Estimates for ideal, clean interfaces

With ML-estimated r2SCAN+rVV10, we obtain for P6/mmm YGa2(11-20) on R-3m Bi2Te2S(0001) (remark: this method failed a lab check: work of separation) an ideal work of separation of 0.73 J/m^2.
Calculations on Pm-3m RuAl(110) on Pa-3 PdAs2(100) with ML-estimated r2SCAN+rVV10 yield an ideal work of separation of 2.64 J/m^2.
Calculations on Ag(001) on Sn-ended CaSnO3(010) (orthorhombic perovskite structure) with ML-estimated r2SCAN+rVV10 (remark: this method failed a lab check: a work of adhesion's change between two substrates) yield an ideal work of separation of 1.22 J/m^2.
Calculations on Pmn21 Cu2HgSiSe4(010) on R-3m RbTmS2(0001) with ML-estimated r2SCAN+rVV10 yield an ideal work of separation of 0.29 J/m^2.
With ML-estimated r2SCAN+rVV10, we obtain for F-43m GaSb(110) on R-3m RbNdSe2(10-14) an ideal work of separation of 0.39 J/m^2.
With ML-estimated r2SCAN+rVV10, we obtain for AgGaSe2(110) covered by Mn2Au(001) (remark: this method failed a lab check: work of separation) an ideal work of separation of 1.85 J/m^2.
Calculations on Nd2O2S(0001) covered by Zr3Al3C5(0001) with ML-estimated r2SCAN+rVV10 (remark: this method failed a lab check: work of separation) yield an ideal work of separation of 1.57 J/m^2.
With ML-estimated r2SCAN+rVV10, we obtain for ZrTe5(010) covered by NiAl(110) an ideal work of separation of 0.7 J/m^2.
With ML-estimated r2SCAN+rVV10, we obtain for Sr2Nb2O7(010) covered by CuBr(110) an ideal work of separation of 0.53 J/m^2.
Calculations on LaMg3(111) covered by Ag(111) with ML-estimated r2SCAN+rVV10 yield an ideal work of separation of 1.96 J/m^2.
Calculations on Au(001) on SiC(10−10) (4H structure) with ML-estimated r2SCAN+rVV10 (remark: this method failed its lab check) yield an ideal work of separation of 2.62 J/m^2.
With ML-estimated r2SCAN+rVV10, we obtain for AlInAs2(100) [zincblende (110)] covered by InP(110) an ideal work of separation of 1.82 J/m^2.
Calculations on CaZn2P2(0001) covered by Ge4As2Te7(0001) with ML-estimated r2SCAN+rVV10 yield an ideal work of separation of 0.48 J/m^2.
Calculations on MoP(10-10) covered by LaRh(010) with ML-estimated r2SCAN+rVV10 yield an ideal work of separation of 2.51 J/m^2.
With ML-estimated r2SCAN+rVV10, we obtain for Ac2O3(0001) covered by YGe(111) (remark: this method failed a lab check: work of separation) an ideal work of separation of 1.28 J/m^2.
Calculations on Fm-3m VH2(110) on Pm-3m CsAu(110) with ML-estimated r2SCAN+rVV10 (remark: this method failed a lab check: work of separation) yield an ideal work of separation of 0.92 J/m^2.
Calculations on Pd7Se4(010) covered by Mg(0001) with ML-estimated r2SCAN+rVV10 yield an ideal work of separation of 2.54 J/m^2.
With ML-estimated r2SCAN+rVV10, we obtain for V3Ge(100) covered by LaH2(111) an ideal work of separation of 2.22 J/m^2.
With ML-estimated r2SCAN+rVV10, we obtain for CaS(100) covered by GdSb(100) (remark: this method failed a lab check: work of separation) an ideal work of separation of 0.72 J/m^2.
With ML-estimated r2SCAN+rVV10, we obtain for Fm-3m Na2O(110) on Pnma Ca3SiO(100) an ideal work of separation of 1.31 J/m^2.
Calculations on BiSe2(100) covered by Al(100) with ML-estimated r2SCAN+rVV10 (remark: this method failed a lab check: work of separation) yield an ideal work of separation of 1.33 J/m^2.
Calculations on BaCu2Se2(100) covered by cubic GeTe(100) with ML-estimated r2SCAN+rVV10 yield an ideal work of separation of 0.83 J/m^2.
With ML-estimated r2SCAN+rVV10, we obtain for ZrN(100) covered by Pd(111) an ideal work of separation of 3.5 J/m^2.
With ML-estimated r2SCAN+rVV10, we obtain for CuZn(110) on MoO3(100) (molybdite structure) (remark: this method failed a lab check: a work of adhesion's change between two substrates) an ideal work of separation of 0.83 J/m^2.
Calculations on MgGeN2(100) covered by TbMg(100) with ML-estimated r2SCAN+rVV10 (remark: this method failed a lab check: work of separation) yield an ideal work of separation of 2.79 J/m^2.
Calculations on cubic CdSe(110) covered by NbSe3(001) with ML-estimated r2SCAN+rVV10 (remark: this method failed a lab check: work of separation) yield an ideal work of separation of 0.33 J/m^2.
With ML-estimated r2SCAN+rVV10, we obtain for AlN(11-20) covered by InGaN2(010) [wurtzite (10-10)] an ideal work of separation of 2.1 J/m^2.
With ML-estimated r2SCAN+rVV10, we obtain for P6/mmm YSi2(11-20) on P213 PtAl(110) an ideal work of separation of 2.74 J/m^2.
Calculations on P63/mmc Pt2Si3(0001) on Pnma BaCO3(100) with ML-estimated r2SCAN+rVV10 (remark: this method failed a lab check: work of separation) yield an ideal work of separation of 0.72 J/m^2.
Calculations on MgAg(111) covered by Mo2B(001) with ML-estimated r2SCAN+rVV10 yield an ideal work of separation of 2.72 J/m^2.
Calculations on RuO2(100) covered by SrNbO3(101) with ML-estimated r2SCAN+rVV10 yield an ideal work of separation of 3.25 J/m^2.
Calculations on Pnma CoB(110) on Cmcm YGe(010) with ML-estimated r2SCAN+rVV10 yield an ideal work of separation of 3.28 J/m^2.